Estimated by a model fitted to DFT

diamond cubic Si (Fd-3m), Nb on Si's site next to Te on Si's site by ML-predicted hybrid DFT (HSE06) -> pair binding energy (Fermi energy at mid-gap, isolated defects minus complex) 0.53 eV
monoclinic ZrO2 (P21/c, no. 14), Al-for-Zr substitution adjacent to Cr at an interstitial site by estimated hybrid DFT (HSE06) -> pair binding energy ((Al_Zr–Cr_i)^{•••} from Al_Zr^{×} + Cr_i^{•••}, isolated defects minus complex) 1.15 eV